Machine-learning estimates, not calculations

{"formula": "monoclinic HfO2", "case": "extra C atom between lattice sites with the Na_i defect as its nearest neighbour", "xc": "ML-estimated HSE06", "complex binding energy for total charge +2 [eV]": -0.02}
{"formula": "zinc-blende GaAs", "sg": "F-43m", "case": "Cu_Ga-C_i pair", "xc": "surrogate HSE06", "complex binding energy with E_F at mid-gap [eV]": 0.86}
{"formula": "β-Ga2O3", "sg": "C2/m", "case": "Li interstitial beside an As_Ga substitution", "xc": "estimated HSE06", "stabilization energy of the pair in As_Ga(0) + Li_i(+1) → As_Ga–Li_i(+1) [eV]": 0.19}
{"formula": "diamond (C)", "case": "nearest-neighbor pair of an extra, interstitial nickel atom and an extra, interstitial hydrogen atom", "xc": "ML-HSE06", "energy lowering upon pairing, H_i(-1) + Ni_i(0) → H_i–Ni_i(-1) [eV]": 1.31}
{"formula": "β-Si3N4", "sg": "P63/m", "case": "Li_Si-Cr_i complex", "xc": "surrogate HSE06", "binding energy of the pair in charge state -1 [eV]": 3.68}
{"formula": "baddeleyite (ZrO2)", "case": "interstitial O and the Ca-on-Zr substitution side by side", "xc": "surrogate HSE06", "neutral binding energy [eV]": 1.4}
{"formula": "bulk hexagonal BN", "case": "complex of a C_N substitution and iodine in place of one nitrogen atom", "xc": "estimated HSE06", "binding energy at E_F = the valence band's top [eV]": 0.34}
{"formula": "InGaZnO4", "sg": "P2/m", "case": "Ge_Zn-Sn_In pair, an ordered alloy", "xc": "estimated HSE06", "complex binding energy for total charge +3 [eV]": -0.66}